# Estimates from a network trained on simulations for possibly hypothetical materials (not calculations)

According to ML-HSE06 hybrid DFT, F replacing Se ($\mathrm{F_{Se}}$) in radium selenide (Fm$\bar{3}$m) (remark: further charges may be stable) has a transition level below conduction band (+1/0) of 0.04 eV.
According to ML-HSE06 hybrid DFT, F replacing S ($\mathrm{F_{S}}$) in cubic zirconium oxysulfide (remark: further charges may be stable) has a transition level below conduction band (+1/0) of 0.04 eV.
According to ML-r2SCAN with HSE06 band edges, interstitial H in In4Sn3O12 (P1) (remark: further charges may be stable) has a transition level below conduction band (+1/0) of 0.00 eV.
At the ML-HSE06 hybrid DFT level, Er replacing Cd ($\mathrm{Er_{Cd}}$) in Cd$_7$HgTe$_8$ (F$\bar{4}$3m) (remark: further charges may be stable; 4f levels left out) shows a transition level below conduction band (+1/0) of 0.00 eV.
According to ML-HSE06 hybrid DFT, S on N's site in Ca3Sb2N4 (C2/c) (remark: further charges may be stable) has a transition level below conduction band (+1/0) of 0.26 eV.
At the ML-r2SCAN+rVV10 with HSE06 band edges level, Sn on the Te site ($\mathrm{Sn_{Te}}$) in SnCaTe$_2$ (R$\bar{3}$m) (remark: further charges may be stable) shows a transition level below conduction band (+1/0) of 1.13 eV.
At the ML-r2SCAN with HSE06 band edges level, La replacing Ba ($\mathrm{La_{Ba}}$) in Sc$_2$BaSi$_3$O$_{10}$ (P2$_1$/m) (remark: further charges may be stable) shows a transition level below conduction band (+1/0) of 1.22 eV.
According to ML-DD-RSH-CAM, O replacing P ($\mathrm{O_{P}}$) in InSiP$_3$ (Pnma) (remark: further charges may be stable) has a transition level below conduction band (+1/0) of 0.00 eV.
At the ML-DD-RSH-CAM level, Si replacing Ga ($\mathrm{Si_{Ga}}$) in Ga$_7$ScN$_8$ (Cm) (remark: further charges may be stable) shows a transition level below conduction band (+1/0) of 0.09 eV.
At the ML-r2SCAN+rVV10 with HSE06 band edges level, S replacing Cl ($\mathrm{S_{Cl}}$) in rubidium cadmium chloride (Pnma) (remark: further charges may be stable) shows a transition level below conduction band (+1/0) of 3.46 eV.
At the ML-HSE06 hybrid DFT level, N replacing O ($\mathrm{N_{O}}$) in MgCa$_2$O$_3$ (P$\bar{3}$m1) (remark: further charges may be stable) shows a transition level below conduction band (+1/0) of 4.55 eV.
According to ML-HSE06 hybrid DFT, Br on Se's site in Mg6Se5S (C2/m) (remark: further charges may be stable) has a transition level below conduction band (+1/0) of 0.03 eV.
According to ML-r2SCAN with HSE06 band edges, Br on O's site in Bi2P4O13 (C2/c) (remark: further charges may be stable) has a transition level below conduction band (+1/0) of 2.30 eV.
According to ML-r2SCAN with HSE06 band edges, Ni replacing Zn ($\mathrm{Ni_{Zn}}$) in Zn$_4$SeS$_3$ (R3m) (remark: further charges may be stable) has a transition level below conduction band (+1/0) of 2.59 eV.
According to ML-HSE06 hybrid DFT, Al replacing Mg ($\mathrm{Al_{Mg}}$) in Hg$_3$MgS$_4$ (P$\bar{4}$3m) (remark: further charges may be stable) has a transition level below conduction band (+1/0) of 0.01 eV.
According to ML-r2SCAN with HSE06 band edges, F replacing O ($\mathrm{F_{O}}$) in TaCoSr$_2$O$_6$ (Fm$\bar{3}$m) (remark: further charges may be stable) has a transition level below conduction band (+1/0) of 1.27 eV.